{"formula": "monolayer BiOI on TaN(110)", "xc": "ML-r2SCAN+rVV10", "work per unit area to rigidly separate the interface [J/m²]": 1.20}
{"formula": "ThHBrCl", "sg": "R3m", "xc": "ML-r2SCAN+rVV10", "hole eff. mass [mₑ]": 4.2}